ML-DFT-r2SCAN gives In8Al24SbP31 [R3m, #160] a bulk elastic modulus of 83 GPa. an ML model of a dielectric-dependent hybrid + spin-orbit coupling predicts that the NaNbO3/KTa0.25Nb0.75O3 heterojunction, pseudomorphic on SrTiO3(001) (remark: this method failed a lab check) has a conduction band discontinuity ΔEc (positive if higher in KTa0.25Nb0.75O3) of -0.31 eV.